| Crystal | Space group | Case | Functional | Remark | Result |
|---|---|---|---|---|---|
| Ba2Au5Ge2 | P4/mmm | - | ML-r2SCAN | - | bulk modulus 66 GPa |
| interface of Ba₀.₅Ca₀.₅HfO₃ with KTaO₃ on a (001) SrTiO₃ substrate | - | - | an ML model of a dielectric-dependent hybrid + spin-orbit coupling | this method failed a lab check | conduction band offset ΔEc (positive if lower in Ba₀.₅Ca₀.₅HfO₃) -2.09 eV |
| Y12Fe2In3 | I4/mmm | (001) surface | ML-r2SCAN | - | work function φ 3.23 eV |
| Si (110) on a CaMoO₄ (001) substrate | - | - | ML-r²SCAN+rVV10 with HSE06 band edges | - | valence band offset ΔEv (positive if lower in CaMoO₄) 3.91 eV |
| ZnSnAsP | #24 | - | ML-r2SCAN | - | electron effective mass 0.069 mₑ |
| BaCaCr2O8 | P-3m1 | (10-10) surface | ML-r2SCAN | - | VBM depth below vacuum 7.82 eV |
| Nd₂Ta₂O₇Cl₂ | #12 | - | ML-r2SCAN | - | bulk modulus 135 GPa |
| ordered CaGe₀.₂₅Si₀.₇₅N₂ | #81 | (100) slab | ML-r2SCAN | - | VBM depth below vacuum 4.39 eV |
| HfGa3 on Si(001), with segregated S | - | - | ML-r2SCAN | - | specific interface energy γi 0.83 J m-2 |
| Ni(111) on ZrSi(111) (FeB structure) | - | - | ML-r²SCAN+rVV10 | this method failed a lab check | work of separation W_sep 3.93 J m-2 |
| La2Si4Ge3Pt | P3m1 | - | ML-r2SCAN | - | estimated band gap Eg 0.00 eV |
| NiScGaO₄ | #74 | - | ML-r²SCAN+U | - | electron effective mass 0.41 mₑ |
| InSb (110) on Zr₃AlN (001) | - | - | ML-r²SCAN+rVV10 | this method failed a lab check | work of separation W_sep 1.90 J m-2 |
| film of GaYO₃ on GaN | - | - | ML-r²SCAN with hybrid band edges | a learned potential made the glass; this method failed a lab check | conduction band offset (barrier for electrons) 0.98 eV |
| amorphous silicon magnesium titanium oxynitride (Si₀.₄₈Mg₀.₄₈Ti₀.₀₄O₀.₇₉₂N₀.₄₈₅) | - | - | ML-r2SCAN | a learned potential made the glass | formation energy -2.20 eV per atom |
| a-Si₀.₅₃Sr₀.₂₄P₀.₁₄B₀.₀₉Ox | - | - | ML-r²SCAN+rVV10 | a learned potential made the glass | elastic modulus 54 GPa |
| ZnAu₂Br₈ | #14 | (001) slab, from the bulk band edges | ML-r2SCAN | - | VBM depth below vacuum 7.10 eV |
| YH₂/Si (110) metal-semiconductor junction, with Cl segregation | - | - | ML-r²SCAN with HSE06 band edges | this method failed a lab check | n-type barrier height 0.35 eV |
| Pnma MoO3(100) on P-3m1 ZrS2(0001) | - | - | ML-r²SCAN+rVV10 | this method failed a lab check | work of separation W_sep 0.21 J m-2 |
| Pb (100)/1L ZrNCl junction | - | - | ML-r²SCAN+rVV10 with HSE06 band edges | this method failed a lab check | n-type barrier height 0.17 eV |
| crystalline NbZrC2 on amorphous SiO2 | - | - | ML-r2SCAN | a learned potential made the glass; this method failed a lab check | effective work function (EWF) 3.89 eV |
| cinnabar-type HgTe | - | Hg interstitial, at the allowed chemical potentials that minimize its formation energy | ML-r²SCAN+rVV10 with HSE06 band edges | further charges may be stable | defect formation energy E^f for a mid-gap Fermi level 0.90 eV |
| Al-doped Ru at 500 K | - | - | ML-r2SCAN | - | grain boundary segregation free energy -0.37 eV |
| amorphous Si53Ba47 oxynitride with 53% N | - | - | ML-r²SCAN+rVV10 | a learned potential made the glass | elastic modulus 69 GPa |